All values below are estimates from a machine-learned model of what the named method would give, not calculations or measurements. Some random noise has been added.

Question: For an interstitial W atom directly beside one Bi atom in place of a host Ge atom in SiGe, ordered as zinc blende (the real alloy is random), what is the pair binding energy (energy of the isolated neutral defects minus that of the neutral pair) in surrogate HSE06? Answer: 0.3 eV.
[surrogate HSE06] The total neutral-cluster binding energy for a single Te2As2V defect in Si (Fd-3m) is 9.5 eV.
The short answer is that the surrogate HSE06 pairing energy (isolated neutral defects minus neutral pair, positive if bound) for an interstitial Mo atom and one Ru atom in an interstitial position on neighbouring sites in Ge is about 1.5 eV.
If surrogate HSE06 is used for a complex of a substitutional Cd atom and the Sb-on-Si substitution at nearest-neighbour separation in silicon, the resulting binding energy (cost of moving the two defects far apart, all species neutral) is 1.7 eV.
For the 1NN complex of substitutional Re with the Pt interstitial in silicon, we find the surrogate HSE06 neutral binding energy (referenced to the two isolated neutral defects, positive if pairing is favoured) to be 2.91 eV.
For substitutional Sr on the Si site in the first coordination shell of Co on the Si sublattice in SiGe (F-43m), we find the surrogate HSE06 association energy (energy released on pairing, with all species neutral) to be 0.7 eV.
Surrogate HSE06 predicts the binding energy for SiGe, ordered as zinc blende (the real alloy is random) with Ca on the Ge sublattice sitting right next to As substituting for Ge (remark: all defects neutral) to be about 1.32 eV.
Note on Re on the Si sublattice with the Co interstitial as its nearest neighbour in SiGe, ordered as zinc blende (the real alloy is random): binding energy (neutral pair relative to its separate neutral parts, positive if bound) with surrogate HSE06 is 1.5 eV.
At the surrogate HSE06 level, the neutral binding energy (referenced to the two isolated neutral defects, positive if pairing is favoured) for SiGe, ordered as zinc blende (the real alloy is random) with Ru on the Si sublattice sitting right next to Sc substituting for Si is about 0.3 eV.
